Estimated by a model fitted to DFT

compound & method & remark & interfacial work of separation [J/m2] \\
\hline
Nb(110) grown on MgF2(110) & ML-estimated r2SCAN+rVV10 & this method failed a lab check: work of separation & 0.74 \\
Fm-3m AgCl(100) on Fm-3m MnSe(100) & ML-estimated r2SCAN+rVV10 & - & 1 \\
HfRu(111) grown on NaLuS2(10-14) & ML-estimated r2SCAN+rVV10 & this method failed a lab check: work of separation & 1.81 \\
K(110) coating on rock salt-type BaO(110) & ML-estimated r2SCAN+rVV10 & this method failed a lab check: a work of adhesion's change between two substrates & 0.58 \\
F-43m BN(111)A on R-3m TlBiTe2(0001) & ML-estimated r2SCAN+rVV10 & - & 0.51 \\
BaGeO3(001) grown on SrZnO2(001) & ML-estimated r2SCAN+rVV10 & - & 1.4 \\
LaGa2(10-11) grown on WSi2(101) & ML-estimated r2SCAN+rVV10 & - & 2.2 \\
PdCu3(100) grown on K2SnCl6(100) & ML-estimated r2SCAN+rVV10 & this method failed a lab check: work of separation & 0.38 \\